{"formula": "tetragonal AgMg2LaS4", "sg": "I-42m", "xc": "ML-r²SCAN", "mh* [m₀]": 1.46}
{"formula": "monoclinic MnBiO4", "sg": "Cm", "xc": "ML-r2SCAN+U", "mh* [m₀]": 2.71}
{"formula": "Na6FeVO8", "sg": "Cmmm", "xc": "ML-r2SCAN+U", "mh* [m₀]": 6.6}
{"formula": "C12H8Br2CoAs4", "sg": "Pnnm", "xc": "ML-r2SCAN+rVV10", "mh* [m₀]": 5.5}
{"formula": "monoclinic Tl3Pb2NpS6", "sg": "C2/m", "xc": "ML-r2SCAN+rVV10", "mh* [m₀]": 1.41}
{"formula": "orthorhombic BaSrUW2O9", "sg": "Pmn2_1", "xc": "ML-r2SCAN+U", "mh* [m₀]": 2.27}
{"formula": "trigonal RbCuPtS3", "sg": "P-31m", "xc": "ML-r²SCAN", "mh* [m₀]": 1.85}
{"formula": "orthorhombic K4VP2S9", "sg": "Pna2_1", "xc": "ML-r2SCAN+rVV10", "mh* [m₀]": 10.7}
{"formula": "tetragonal Sc3Re2NBr10", "sg": "I4/mmm", "xc": "ML-r2SCAN+rVV10", "mh* [m₀]": 5.3}
{"formula": "orthorhombic Bi2MoO6", "sg": "Pbca", "xc": "ML-r2SCAN+rVV10", "mh* [m₀]": 3.13}
{"formula": "orthorhombic AgCuZrSe3", "sg": "Pnma", "xc": "ML-r²SCAN", "mh* [m₀]": 0.69}
{"formula": "tetragonal rubidium lanthanum tungstate", "sg": "I-4", "xc": "ML-r²SCAN", "mh* [m₀]": 4.3}
{"formula": "monoclinic SnVF4", "sg": "C2/c", "xc": "ML-r2SCAN+U", "mh* [m₀]": 16.4}
{"formula": "triclinic Cs3LaBi2O6", "sg": "P-1", "xc": "ML-r²SCAN", "mh* [m₀]": 4.9}
{"formula": "monoclinic Ba3Ca3GePdO10", "sg": "C2/m", "xc": "ML-r2SCAN, averaged at 300 K, over all directions", "direction-averaged hole mass [m₀]": 3.9}
{"formula": "rhombohedral Cs2Rb2ZnP2", "sg": "R-3m", "xc": "ML-r2SCAN+rVV10", "mh* [m₀]": 1.49}
{"formula": "B9H20LiN3Se2S", "sg": "P-1", "xc": "ML-r2SCAN+rVV10", "mh* [m₀]": 12.4}
{"formula": "ZrGeTeS3", "sg": "Cmc21", "xc": "ML-r2SCAN+rVV10", "mh* [m₀]": 0.55}
{"formula": "orthorhombic Sb7As7O10F22", "sg": "Imma", "xc": "ML-r²SCAN", "mh* [m₀]": 5.5}
{"formula": "rhombohedral K3Rb28Be7Sb15", "sg": "R-3m", "xc": "ML-r2SCAN+rVV10", "mh* [m₀]": 4.0}
{"formula": "monoclinic K3ScAc2O6", "sg": "C2/m", "xc": "ML-r²SCAN", "mh* [m₀]": 2.67}
{"formula": "cubic LaAu3Ga4O12", "sg": "Im-3", "xc": "ML-r2SCAN+U", "mh* [m₀]": 2.56}
{"formula": "orthorhombic Ra3O2(AsO4)", "sg": "Cmc2_1", "xc": "ML-r²SCAN", "mh* [m₀]": 4.8}
{"formula": "triclinic C13H10Cl2O3S", "sg": "P-1", "xc": "ML-r2SCAN+rVV10", "mh* [m₀]": 9.5}
{"formula": "orthorhombic thallium(III) sulfide", "sg": "Cmc2_1", "xc": "ML-r2SCAN+rVV10", "mh* [m₀]": 1.02}
{"formula": "trigonal TlAgSnF6", "sg": "P312", "xc": "ML-r²SCAN", "mh* [m₀]": 13.1}
{"formula": "rhombohedral GaAlGe4As2", "sg": "R3m", "xc": "ML-r2SCAN+rVV10", "mh* [m₀]": 0.297}
{"formula": "monoclinic SrAl2Br8", "sg": "P2/c", "xc": "ML-r2SCAN+rVV10", "mh* [m₀]": 4.8}
{"formula": "tetragonal KGaTe2", "sg": "I4/mcm", "xc": "ML-r2SCAN+rVV10", "mh* [m₀]": 0.71}
{"formula": "monoclinic CsNa2F4", "sg": "C2/c", "xc": "ML-r²SCAN", "mh* [m₀]": 13.4}
{"formula": "rhombohedral BiCd2NpO6", "sg": "R3", "xc": "ML-r²SCAN", "mh* [m₀]": 4.5}
{"formula": "double perovskite Ca2GaTaO6", "xc": "ML-r²SCAN", "mh* [m₀]": 3.8}